- ZnS2O7 (P-1, No. 2): ML-r2SCAN high-frequency relative permittivity 2.46
- BaAgTeF (P4/nmm, No. 129), (100) surface: ML-r2SCAN γ_surf 0.51 J/m^2
- MgV3N4 (R-3m), (0001) surface: ML-r2SCAN E_vac − EF 3.25 eV
- BiOI monolayer supported on VTe2: ML-r2SCAN+rVV10 unrelaxed work of adhesion 0.23 J/m^2
- iridium in titanium at 500 K: ML-r2SCAN ΔG_seg (bulk → GB) -0.53 eV
- junction between Mg0.5Cd0.5Te and Cd0.875Mg0.125Se0.25Te0.75 (substrate: CdTe(001)): ML-HSE06 with spin–orbit coupling (remark: this method failed a lab check) valence band discontinuity ΔEv (positive if higher in Cd0.5Mg0.5Te) -0.18 eV
- PtGe2(110) (Pnnm) grown on LiO(10-12) (P6_3/mmc), lattice match 2: ML-r2SCAN+rVV10 (remark: this method failed a lab check) work of separation W_sep 1.71 J/m^2
- melt-quenched amorphous aluminum silicon oxynitride (Si/(Al+Si) = 0.45, N/(N+O) = 0.45): ML-r2SCAN+rVV10 (remark: a learned potential made the glass) elastic modulus (E) 179 GPa